# Estimates from a network trained on simulations for possibly hypothetical materials (not simulated directly)

We ran ML-r2SCAN on orthorhombic Ga5FeCo24Ge4(111) (space group Amm2, No. 38) and found that its work function Φ is 4.53 eV. When orthorhombic Ba3CaHfZn20Ru3 (space group Pmc2_1, No. 26) is calculated with ML-r2SCAN, the estimated bandgap is 0.00 eV. When Ga2Ag4Rh (space group Fmm2) is calculated with ML-r2SCAN (remark: without LO-TO splitting), the top zone-centre optical mode is 222 cm^-1. We ran ML-r2SCAN on orthorhombic CaWO4 (space group Pbcn, No. 60) and found that its shear modulus is 37.1 GPa.